| Formula | Theory | Remark | Schottky barrier height for electrons [eV] |
|---|---|---|---|
| TiPt3 in contact with ZnO (10-10) | ML-r2SCAN with HSE06 band edges | this method failed a lab check | -0.08 |